compound & space group & system & theory & remark & result \\
\hline
amorphous Ca39W24B20P17 oxide & - & - & ML-r2SCAN+rVV10 & a learned potential made the glass & Young's modulus 48.3 GPa \\
InAs/In0.25Al0.75As0.5Sb0.5 heterojunction on Al0.375Ga0.625Sb(110) & - & - & ML-HSE06 + spin-orbit coupling & this method failed a lab check & hole barrier from the first layer into the second -0.09 eV \\
Er6Ni2GeMo6As9 & P4/mmm & - & ML-r2SCAN meta-GGA & - & bulk modulus 128 GPa \\
Mn2Fe4ZnSb & R-3m & - & ML-r2SCAN meta-GGA & - & predicted band gap 0.00 eV \\
crystalline Cu3Ta on amorphous SiO2 & - & - & ML-r2SCAN meta-GGA & a learned potential made the glass & unrelaxed work of separation 1.49 J/m² \\
Cr3C2 (001) (Pnma)/Ag (110) (Fm-3m) stack & - & - & ML-r2SCAN+rVV10 & this method failed a lab check & work of separation 2.64 J/m² \\
La2Sc2Mn3 & I213 & - & ML-r2SCAN meta-GGA & - & plasma frequency 1.54 eV \\
amorphous As37Ge21Se42 & - & - & ML-r2SCAN+D3 & a learned potential made the glass & formation energy -0.04 eV/atom \\
Ta2RuPtSn2 & I-42d & Al on the Sn site (Al_Sn), at the allowed chemical potentials that minimize its formation energy & ML-r2SCAN with HSE06 band edges & further charges may be stable & formation energy with Fermi level in mid gap 0.75 eV \\
TmYBi2 & P-3m1 & - & ML-r2SCAN+rVV10 & - & bulk modulus 61 GPa \\
Ca3Sn2As4 & P21/c & C on As's site & ML-r2SCAN with HSE06 band edges & further charges may be stable & transition level above valence band (0/-1) 0.00 eV \\
BaIr2B2 & I4/mmm & - & ML-PBEsol + spin-orbit coupling & - & phonon-limited resistivity at 300 K 27.8 μΩ cm \\
amorphous Al55Ca32Nb13 oxide & - & - & ML-r2SCAN+rVV10 & a learned potential made the glass & density 3.29 g/cm³ \\
YMg2Rh3 & P-3m1 & - & ML-r2SCAN meta-GGA & - & shear modulus 55 GPa \\
Zr solute in hcp Co at 500 K & - & - & ML-r2SCAN meta-GGA & - & free energy of segregation to grain boundaries -0.91 eV \\
SrGaSnH & P3m1 & Sn vacancy (V_Sn) & ML-HSE06 hybrid DFT & further charges may be stable & transition level above valence band (0/-1) 0.42 eV \\
TbN (100) (Fm-3m)/Sb2Te3 (0001) (R-3m) stack & - & - & ML-r2SCAN+rVV10 & this method failed a lab check & work of separation 0.51 J/m² \\
RhPSe & P2_13 & absolute temperature 300 K & ML-r2SCAN meta-GGA & - & isotopically pure lattice thermal conductivity 38 W/(m K) \\
CaZrMo3O12 & Pna2_1 & - & ML-HSE06 hybrid DFT & - & predicted band gap 4.91 eV \\
MgSiAsP & Cc & Al on the Si site (Al_Si), at the allowed chemical potentials that minimize its formation energy & ML-r2SCAN with HSE06 band edges & further charges may be stable & formation energy with Fermi level in mid gap 0.61 eV \\
YSnTe & P4/nmm & - & ML-HSE06 hybrid DFT & - & predicted band gap 0.00 eV \\
HfSiS/1L-PbI2 contact & - & - & ML-r2SCAN+rVV10 with HSE06 band edges & this method failed a lab check & electron barrier 0.48 eV \\
Cu2MnSnS4 & I-42m & (100) surface, from the bulk band edges & ML-r2SCAN meta-GGA & - & ionization energy 5.60 eV \\
GaSb/Mg0.8125Zn0.1875Se heterojunction on GaAs(001) & - & - & ML-HSE06 + spin-orbit coupling & this method failed a lab check & electron barrier from the first layer into the second 0.10 eV \\
a-SrO-Nb2O5-TiO2 (30.7 mol% Nb2O5 and 5.2 mol% TiO2, balance SrO) & - & - & ML-r2SCAN with HSE06's shift & a learned potential made the glass; this method failed a lab check & predicted Tauc gap 4.74 eV \\
Fr2Cs5K3Ge10Sb40 & P-3m1 & (0001) surface & ML-r2SCAN+rVV10 & - & surface energy 0.24 J/m2 \\
amorphous Zr63Y21Al16 & - & - & ML-r2SCAN meta-GGA & a learned potential made the glass & formation energy -0.01 eV/atom \\
La8Co3Na2 & P2/m & - & ML-r2SCAN meta-GGA & - & predicted band gap 0.00 eV \\
Ag2GeS3 & Cmc21 & - & ML-HSE06 hybrid DFT & - & electronic permittivity 6.23 \\
C5H5Cl2N3 & Iba2 & - & ML-r2SCAN+rVV10 & - & shear modulus 6.3 GPa \\
CrTa4Te4 & Pbam & - & ML-r2SCAN+rVV10 & - & predicted band gap 0.00 eV \\
TlTaF6 & Ia-3 & - & ML-r2SCAN and HSE06 & - & static permittivity 10.9 \\